Properties predicted by machine learning for materials that may not exist (not simulated directly):

[ML-r2SCAN+rVV10] CaC₂S₄ (space group C2): energy separation ΔE to the next valence band = 0.206 eV